Estimates, from a fitted model

# ML-estimated refractive index; ML-estimated volume per atom [Å³]; ML-estimated heat of formation [eV per atom]
KBC₂N₂ is 1.6 16.4 -0.33
BaAg₂Se₂ is 2.7 26 -1.03
GaAs0.98Se0.02 is 3.4 23 -0.41
Ti₀.₆₆Y₀.₃₄O₁.₈₉₃ is 2.2 11.6 -3.52
InBi0.01Sb0.99 is 4.0 34 -0.15
K₂MgMo₂H₈O₁₂ is 1.6 12.3 -1.68
ScInSe₃ (Cmc2₁) is 3.0 26 -1.25
ZrH₈Se₃O₁₄ is 1.6 11.3 -1.27
Mg(HTeO₃)₂ (P2₁/c) is 1.9 12.7 -1.47
Cu₀.₉₇Nb₀.₀₃O (R-3m) is 2.9 10.7 -0.85
HoH6Se2NO9 is 1.7 11.3 -1.26
MnFeAgO₄ is 2.7 11.4 -1.48
Sr(HO)₂ is 1.6 12.0 -2.01
K₆ZnSe₄O₁₆ is 1.6 16.5 -1.53
Ca₂MgV₂(H₂O₅)₂ is 1.8 10.6 -2.35
gold(III) sulfide (Au₂S₃) is 3.3 22 0.00